Surrogate-model predictions

- Immm CsO(010) on Fm-3m LiH(100): ML-r2SCAN+rVV10 work of separation 0.33 J/m²
- I41/amd YSi2(103) on I4/mmm MoSi2(110): ML-r2SCAN+rVV10 work of separation 2.21 J/m²
- film of CsO (011) on CsS (011): ML-r2SCAN+rVV10 work of separation 0.23 J/m²
- film of LaS (100) on NbC (100): ML-r2SCAN+rVV10 work of separation 1.32 J/m²
- B-terminated ScB<sub>2</sub> (11−21)/Ni (001) interface: ML-r2SCAN+rVV10 (remark: this method has passed no lab check, and failed one on pairs that react) work of separation 4.89 J/m²
- film of Ti<sub>3</sub>InN (100) on Li<sub>3</sub>Sb (100): ML-r2SCAN+rVV10 (remark: this method failed a lab check: work of separation) work of separation 1.54 J/m²
- film of CaAg (010) on CsPbF<sub>3</sub> (100): ML-r2SCAN+rVV10 (remark: this method failed a lab check: work of separation) work of separation 1.27 J/m²
- Pa-3 MgTe2(100) on R-3c AlF3(01-12): ML-r2SCAN+rVV10 work of separation 0.93 J/m²
- film of MgGeAs<sub>2</sub> (110) on KCuO<sub>2</sub> (010): ML-r2SCAN+rVV10 work of separation 0.24 J/m²
- W(110) on Ta3N5(011) (pseudobrookite structure): ML-r2SCAN+rVV10 (remark: this method failed its lab check) work of separation 2.56 J/m²
- film of Ir (110) on IrO<sub>2</sub> (100): ML-r2SCAN+rVV10 work of separation 3.23 J/m²
- film of AgScSe<sub>2</sub> (10-14) on AlNbO<sub>4</sub> (20-1): ML-r2SCAN+rVV10 work of separation 0.71 J/m²